Compound & Method & Unrelaxed work of separation W$_{sep}$ [J/m2] \\
\hline
monolayer MoSi$_{2}$N$_{4}$/NiAl(110) & ML-r2SCAN+rVV10 & 0.33 \\
monolayer InSe on NiSi2(110) & ML-r2SCAN+rVV10 & 0.33 \\
monolayer MoSe$_{2}$/NiAl(110) & ML-r2SCAN+rVV10 & 0.74 \\
monolayer TiS3 on Cu(111) & ML-r2SCAN+rVV10 & 1.35 \\
monolayer MoSi2N4 on ZrC(100) & ML-r2SCAN+rVV10 & 0.39 \\
monolayer BiOI on Os(10-10) & ML-r2SCAN+rVV10 & 0.83 \\
monolayer Bi2Se3 on IrTe2 & ML-r2SCAN+rVV10 & 0.29 \\
monolayer BiOI on Mg(10-10) & ML-r2SCAN+rVV10 & 0.33 \\
monolayer GaTe/Co(0001) & ML-r2SCAN+rVV10 & 0.98 \\
monolayer WSSe (Se side down)/Al(110) & ML-r2SCAN+rVV10 & 0.48 \\
monolayer BiOBr/PtTe & ML-r2SCAN+rVV10 & 0.24 \\
monolayer PbI2 on graphite & ML-r2SCAN+rVV10 & 0.21 \\
monolayer SnO/Pd(110) & ML-r2SCAN+rVV10 & 2.58 \\
monolayer PdS$_{2}$/Ta(111) & ML-r2SCAN+rVV10 & 7.24 \\
monolayer ZrS3 on VTe2 & ML-r2SCAN+rVV10 & 0.30 \\
monolayer MoSSe (S side down) on Hf(0001) & ML-r2SCAN+rVV10 & 3.27 \\
monolayer HfSe$_{2}$/Cu(110) & ML-r2SCAN+rVV10 & 1.00 \\
monolayer PbI$_{2}$/TaN(100) & ML-r2SCAN+rVV10 & 1.66 \\
monolayer BiOBr/NiTe$_{2}$ & ML-r2SCAN+rVV10 & 0.24 \\
monolayer MoSi2N4 on RuO2(110) & ML-r2SCAN+rVV10 & 0.39 \\
monolayer HfSe$_{2}$/TaN(110) & ML-r2SCAN+rVV10 & 1.58 \\
monolayer PtTe$_{2}$/WSi$_{2}$(110) & ML-r2SCAN+rVV10 & 1.37 \\
monolayer ZrSe$_{2}$/VTe$_{2}$ & ML-r2SCAN+rVV10 & 0.28 \\
monolayer GaSe/CoSi$_{2}$(111) & ML-r2SCAN+rVV10 & 0.32 \\
monolayer ZrSe$_{2}$/Cu(110) & ML-r2SCAN+rVV10 & 1.13 \\
monolayer SnSe/TiN(100) & ML-r2SCAN+rVV10 & 0.79 \\
monolayer WSi$_{2}$N$_{4}$/VTe$_{2}$ & ML-r2SCAN+rVV10 & 0.29 \\
monolayer PtTe2 on NiSi2(111) & ML-r2SCAN+rVV10 & 0.76 \\
monolayer InSe/Zn(0001) & ML-r2SCAN+rVV10 & 0.35 \\
monolayer SnO/TaN(110) & ML-r2SCAN+rVV10 & 1.92 \\
monolayer MoSi2N4 on Mo(100) & ML-r2SCAN+rVV10 & 1.06 \\
monolayer SnO/NiSi$_{2}$(110) & ML-r2SCAN+rVV10 & 0.92 \\